At the ML model of the study of adsorption in HSE06+D4 (starting from r2SCAN+rVV10's structures) level, the (10$\bar{1}$3) NiPt$_{7}$Cu$_{4}$ surface (space group P$\bar{3}$m1, No. 164) shows an adsorption energy of CO by HSE06+D4 of -2.03 eV.